Niobium substituting for hafnium in HfTi3Sn2N8 (P6_3mc) was studied in ML-HSE06 hybrid DFT (remark: further charges may be stable), where its trap level Et − Ev (0/1+) equals 1.71 eV.
Within ML-HSE06 hybrid DFT, an aluminum antisite on the zinc site in ZnAl2GeN4 (I-42m) (remark: further charges may be stable) is found to have a trap level Et − Ev (0/1+) of 4.20 eV.
Within ML-HSE06 hybrid DFT, zirconium substituting for lanthanum in lanthanum arsenide (P6_3mc) (remark: further charges may be stable) is found to have a trap level Et − Ev (0/1+) of 0.90 eV.
Within ML-r2SCAN with HSE06 band edges, substitutional phosphorus in germanium (Fd-3m) (remark: further charges may be stable) is found to have a trap level Et − Ev (0/1+) of 0.88 eV.
Zirconium substituting for aluminum in Lu3Al5B6O21 (I-4) was studied in ML-DD-RSH-CAM (remark: further charges may be stable), where its trap level Et − Ev (0/1+) equals 6.98 eV.
Within ML-DD-RSH-CAM, tellurium substituting for antimony in half-Heusler yttrium platinum antimonide (remark: further charges may be stable) is found to have a trap level Et − Ev (0/1+) of 0.71 eV.
Within ML-r2SCAN+rVV10 with HSE06 band edges, magnesium substituting for sodium in Na2CdGeSe4 (I-42m) (remark: further charges may be stable) is found to have a trap level Et − Ev (0/1+) of 2.03 eV.
Within ML-HSE06 hybrid DFT, tin substituting for gallium in Ga4GeO8 (C2/m) (remark: further charges may be stable) is found to have a trap level Et − Ev (0/1+) of 4.25 eV.
Interstitial Li in LiTa3O8 (C2/c) was studied in ML-DD-RSH-CAM (remark: further charges may be stable), where its trap level Et − Ev (0/1+) equals 5.71 eV.
Within ML-r2SCAN with HSE06 band edges, thulium substituting for potassium in wadeite (K2ZrSi3O9) (remark: further charges may be stable; 4f levels left out) is found to have a trap level Et − Ev (0/1+) of 5.78 eV.
Within ML-r2SCAN+rVV10 with HSE06 band edges, Ru on Te's site in GaTe (P63/mmc) (remark: further charges may be stable) is found to have a trap level Et − Ev (0/1+) of 0.01 eV.
A native oxygen interstitial in TbWO4Br (P-1) was studied in ML-DD-RSH-CAM (remark: further charges may be stable; 4f levels left out), where its trap level Et − Ev (0/1+) equals 1.23 eV.
Within ML-DD-RSH-CAM, O on P's site in Sr3Si2P4 (C2/c) (remark: further charges may be stable) is found to have a trap level Et − Ev (0/1+) of 1.68 eV.
Germanium substituting for gallium in InGaAlSb3 (Imm2) was studied in ML-DD-RSH-CAM (remark: further charges may be stable), where its trap level Et − Ev (0/1+) equals 0.97 eV.
N vacancy in CaHfN2 (P4/nmm) was studied in ML-r2SCAN with HSE06 band edges (remark: further charges may be stable), where its trap level Et − Ev (0/1+) equals 2.37 eV.
Interstitial zinc in Ba2CaAl2As4 (C2/m) was studied in ML-HSE06 hybrid DFT (remark: further charges may be stable), where its trap level Et − Ev (0/1+) equals 0.73 eV.
Within ML-DD-RSH-CAM, an antimony antisite on the aluminum site in Sr3AlSb3 (Cmce) (remark: further charges may be stable) is found to have a trap level Et − Ev (0/1+) of 0.51 eV.
Within ML-HSE06 hybrid DFT, a copper antisite on the arsenic site in AgCuAsO4 (Pnma) (remark: further charges may be stable) is found to have a trap level Et − Ev (0/1+) of 0.14 eV.
Zinc substituting for magnesium in RbMg4As3 (P4/mmm) was studied in ML-DD-RSH-CAM (remark: further charges may be stable), where its trap level Et − Ev (0/1+) equals 0.15 eV.
Within ML-HSE06 hybrid DFT, a germanium vacancy defect in MgIn2GeN4 (I-42m) (remark: further charges may be stable) is found to have a trap level Et − Ev (0/1+) of 1.85 eV.
Within ML-r2SCAN with HSE06 band edges, carbon substituting for aluminum in chalcopyrite Ga0.5Al0.5N (remark: further charges may be stable) is found to have a trap level Et − Ev (0/1+) of 3.71 eV.
Within ML-DD-RSH-CAM, a phosphorus vacancy defect in Ca3Ga2P4 (C2/c) (remark: further charges may be stable) is found to have a trap level Et − Ev (0/1+) of 0.83 eV.
Within ML-HSE06 hybrid DFT, Se on Sb's site in RhSb2 (P21/c) (remark: further charges may be stable) is found to have a trap level Et − Ev (0/1+) of 0.17 eV.
Within ML-HSE06 hybrid DFT, O vacancy in BaSrYTaO6 (P21) (remark: further charges may be stable) is found to have a trap level Et − Ev (0/1+) of 4.43 eV.